A fitted model's guesses for possibly hypothetical materials:

1. Sn/GaP0.5Sb0.5 on GaAs(110): ML-HSE06 + spin-orbit coupling (remark: this method failed a lab check) electron barrier from the first layer into the second 0.47 eV